Estimated by a model fitted to DFT

{"compound": "diamond cubic Si", "space_group": "Fd-3m", "system": "Sn on Si's site next to interstitial vanadium (V, which isn't a vacancy)", "method": "ML-estimated HSE06", "remark": "shallow levels aren't counted", "transition level above valence band (+1/0) [eV]": 1.02}
{"compound": "diamond (carbon)", "system": "vanadium substitutional next to a Ge substitutional", "method": "estimated HSE", "remark": "shallow levels aren't counted", "(1+/0) defect level above the top of the valence band [eV]": 2.66}
{"compound": "hexagonal La2O3", "space_group": "P-3m1", "system": "complex of a C_O substitution and a vacant O site", "method": "ML-estimated HSE06", "remark": "shallow levels aren't counted", "transition level above valence band (+2/+1) [eV]": 2.86}
{"compound": "α-Al2O3", "system": "Cl on O's site next to I on O's site", "method": "ML-HSE06", "remark": "shallow levels aren't counted", "ε(+2/0) above the valence band maximum [eV]": 6.87}
{"compound": "zincite (ZnO)", "system": "Hf_Zn-Zr_Zn complex", "method": "surrogate HSE06", "remark": "shallow levels aren't counted", "(+4/+3) level measured from the valence band maximum [eV]": 2.05}
{"compound": "tetragonal SrTiO3", "space_group": "I4/mcm", "system": "Al on Ti's site next to interstitial Be", "method": "estimated HSE06", "remark": "shallow levels aren't counted", "+2/+1 thermodynamic level (from VBM) [eV]": 0.36}
{"compound": "4H-SiC", "system": "Cl_C substitution paired with Ti at a Si site", "method": "ML-estimated HSE06", "remark": "shallow levels aren't counted", "transition level above valence band (+1/0) [eV]": 2.64}
{"compound": "BN", "space_group": "F-43m", "system": "Mo occupying one B site next to the Br-on-N substitution", "method": "surrogate HSE06", "remark": "shallow levels aren't counted", "transition level above valence band (+1/0) [eV]": 4.89}
{"compound": "monoclinic HfO2", "system": "nearest-neighbour pair of La occupying one Hf site and Ba occupying one Hf site", "method": "ML-predicted HSE06", "remark": "shallow levels aren't counted", "+1/0 ionization level above the VBM [eV]": 0.48}
{"compound": "zinc-blende CdTe", "system": "Cd in place of one Te atom next to Sn substituting for Cd", "method": "ML-predicted HSE06", "remark": "shallow levels aren't counted", "transition level above valence band (+2/0) [eV]": 0.99}
{"compound": "hafnon, HfSiO4", "system": "arsenic on the oxygen site next to manganese in place of one silicon atom", "method": "ML-HSE06", "remark": "shallow levels aren't counted", "energy of the +4/+3 transition above the valence band top [eV]": 1.47}
{"compound": "crystalline InGaZnO4, with Ga and Zn ordered in rows", "system": "single Sc atom replacing Ga with the Li_Zn substitutional defect as its nearest neighbour", "method": "surrogate HSE06", "remark": "shallow levels aren't counted", "0/-1 thermodynamic level (from VBM) [eV]": 0.57}
{"compound": "monoclinic ZrO2", "system": "V_O-Ni_i complex", "method": "ML-predicted HSE06", "remark": "shallow levels aren't counted", "+1/0 thermodynamic level (from VBM) [eV]": 3.86}
{"compound": "wurtzite GaN", "system": "Ge on the Ga sublattice immediately neighbouring one Zr atom in place of a host Ga atom", "method": "estimated HSE06", "remark": "shallow levels aren't counted", "transition level above valence band (+2/+1) [eV]": 3.16}
{"compound": "2H-MoS2", "space_group": "P63/mmc", "system": "Ca on Mo's site next to interstitial O", "method": "estimated HSE06", "remark": "shallow levels aren't counted", "0/-1 ionization level above the VBM [eV]": 0.49}
{"compound": "zircon (ZrSiO4)", "system": "Li_Zr-Mn_Zr pair", "method": "ML-HSE06", "remark": "shallow levels aren't counted", "E(-3/-4) − E_VBM [eV]": 3.56}
{"compound": "sinoite (Si2N2O)", "system": "complex of P in place of one N atom and substitutional Se on the O sublattice", "method": "surrogate HSE06", "remark": "shallow levels aren't counted", "transition level for +2/+1 relative to the VBM [eV]": 0.95}
{"compound": "quartz-type GeO2", "system": "In_Ge-Y_Ge complex", "method": "ML-estimated HSE06", "remark": "shallow levels aren't counted", "energy of the -1/-2 transition above the valence band top [eV]": 3.07}
{"compound": "Hf0.5Zr0.5O2 in hafnia's polar orthorhombic form, with Hf and Zr in alternate (001) planes", "system": "Br substituting for O next to substitutional P on the Hf sublattice", "method": "surrogate HSE06", "remark": "shallow levels aren't counted", "thermodynamic charge transition level (+2/0) from the valence band [eV]": 4.11}
{"compound": "bromellite (beryllium oxide)", "system": "complex formed by a vanadium interstitial defect and Be-site P", "method": "ML-hybrid DFT (HSE06)", "remark": "shallow levels aren't counted", "(4-/3-) charge transition level above the VBM [eV]": 9.13}
{"compound": "zinc-blende GaAs", "system": "extra, interstitial carbon atom next to a copper interstitial", "method": "estimated HSE06", "remark": "shallow levels aren't counted", "thermodynamic 0/-1 level above the valence band [eV]": 1.3}
{"compound": "beta-Ga2O3", "space_group": "C2/m", "system": "C_Ga-Ge_Ga complex", "method": "ML-estimated HSE06", "remark": "shallow levels aren't counted", "thermodynamic charge transition level (+2/0) from the valence band [eV]": 3.93}
{"compound": "bixbyite Sc2O3", "system": "Li at a Sc site next to an O vacancy", "method": "ML-HSE06", "remark": "shallow levels aren't counted", "transition level above valence band (0/-1) [eV]": 4.32}
{"compound": "wurtzite AlN", "system": "C_N substitution paired with an O atom at an interstitial site", "method": "ML-estimated HSE06", "remark": "shallow levels aren't counted", "transition level above valence band (+1/0) [eV]": 1.4}